We used a machine-learned model to estimate what the named method would give for every value below; these are not calculations or measurements. Some random noise has been added.

In ML-HSE06, the pair binding energy (energy of the isolated neutral defects minus that of the neutral pair) associated with a single Se atom replacing Si immediately neighbouring one vanadium atom in place of a host Si atom in SiGe, ordered as zinc blende (the real alloy is random) is 1.3 eV.
Note on one Zr atom in an interstitial position bound to a vacancy with four Be on neighbouring lattice sites in germanium: trapping energy (energy released when the neutral cluster binds one more neutral interstitial) with ML-HSE06 is about 2.32 eV.
For a system consisting of Pt at an interstitial site in the first coordination shell of the Al_i defect in Ge (Fd-3m), the ML-HSE06 pair binding energy (energy of the isolated neutral defects minus that of the neutral pair) is 1.4 eV.
We consider a vacancy with two C on neighbouring lattice sites in Si (Fd-3m) after capturing the Na interstitial, for which the ML-HSE06 interstitial binding energy (relative to the existing neutral cluster and a distant neutral interstitial, positive if bound) is 3.7 eV.
For a vacancy with four S on neighbouring lattice sites in Si after capturing interstitial N, ML-HSE06 gives the interstitial binding energy (relative to the existing neutral cluster and a distant neutral interstitial, positive if bound) as -1.6 eV.
The total cluster binding energy that ML-HSE06 assigns to a dopant-vacancy complex of composition S3SbV in silicon (remark: all defects neutral) is about 10.2 eV.
Using ML-HSE06, we find that the total binding energy (neutral cluster relative to all its separate neutral parts, positive if bound) for the Sb2ZnV cluster in silicon is about 4.8 eV.
The binding energy (neutral pair relative to its separate neutral parts, positive if bound) obtained with ML-HSE06 for the first-neighbour pair formed by substitutional Pd on the Ge site and the Nb_i defect in germanium is 1.97 eV.
[ML-HSE06] The pair binding energy (energy of the isolated neutral defects minus that of the neutral pair) for a single C atom replacing Si as a nearest neighbour of an extra Pt atom between lattice sites in silicon is 0.4 eV.
What does ML-HSE06 give for the association energy (energy released on pairing, with all species neutral) of SiGe, ordered as zinc blende (the real alloy is random) containing a single Ru atom replacing Ge and the Y-on-Si substitution as nearest neighbours? about 2.2 eV.
For the defect-pair binding energy of the Na_Ge substitutional defect in the first coordination shell of Mg at a site normally held by Ge in SiGe, ordered as zinc blende (the real alloy is random) (remark: all defects neutral), ML-HSE06 yields 1.3 eV.
Using ML-HSE06, we find that the binding energy (cost of moving the two defects far apart, all species neutral) for a defect pair in Ge with an extra Mo atom between lattice sites next to interstitial Co is about 1.06 eV.
Q: What is the ML-HSE06 capture energy (drop in energy on adding one neutral interstitial to the neutral cluster) for the complex formed when an interstitial Hf atom joins a vacant site bordered by three C in substitutional positions in Si? A: 6.0 eV.
When the dopant-decorated vacancy N4V in silicon after capturing the Co interstitial is treated with ML-HSE06, the trapping energy (energy released when the neutral cluster binds one more neutral interstitial) is 0.5 eV.
The ML-HSE06 result for the cluster binding energy (isolated neutral vacancy and dopants minus the neutral cluster) of the vacancy-centred Be3PV cluster in Si (Fd-3m) is about 6.5 eV.
